crystalline HfZrN<sub>2</sub> on an amorphous HfSiO<sub>4</sub> substrate, with 7 O/nm² at the interface; ML-r²SCAN (remark: a learned potential made the glass); unrelaxed work of separation 3.2 J/m²